ML estimates (not simulated directly):

1. TiAl2Cu4Bi3O11 [Cmc21]: ML-r2SCAN+U volume per atom 13 Å³ per atom
2. Cu4Ba3Sb4 [C2/m]: ML-r2SCAN+rVV10 volume per atom 26 Å³ per atom
3. IrSb2S7 [C2/c]: ML-r2SCAN+rVV10 volume per atom 23 Å³ per atom
4. Cs3Sc2Hf [Cmmm]: ML-DFT-r2SCAN volume per atom 45 Å³ per atom
5. Ba7SrIr3 [Cm]: ML-r2SCAN+rVV10 volume per atom 44 Å³ per atom
6. V2Zr3O8 [P21/c]: ML-DFT-PBEsol volume per atom 12 Å³ per atom
7. Al2Be6O9 [P31m]: ML-DFT-HSE06 volume per atom 7.8 Å³ per atom
8. Pd4Ga8In [Pmm2]: ML-DFT-r2SCAN volume per atom 17 Å³ per atom
9. Al4As2O3 [P1]: ML-r2SCAN+rVV10 volume per atom 16 Å³ per atom
10. Ta2TiTe4 [C2/m]: ML-DFT-r2SCAN volume per atom 25 Å³ per atom
11. BiP2O7 [P21/c]: ML-DFT-r2SCAN volume per atom 14 Å³ per atom
12. Ga5Lu5MgSiO18 [Pc]: ML-r2SCAN0 volume per atom 12 Å³ per atom